## LiTlS in P4/nmm, Li vacancy, in the growth environment that most promotes this defect
ML-r2SCAN with HSE06 band edges results
remark: further charges may be stable
formation energy with Fermi level in mid gap: 0.12 eV

## AuSb in Pnma, (001) slab
ML-DFT-PBEsol results
work function: 4.52 eV

## Pm-3m SrTiO3(100) on C2/m AlWO4(20-1)
ML-r2SCAN+rVV10 with HSE06 band edges results
valence offset (film less substrate): 0.14 eV

## Cu₃TaNbO₈ in P1, Nb/Cu site exchange, charge: 0
ML-DFT-r2SCAN results
energy to exchange two nearby atoms: 1.68 eV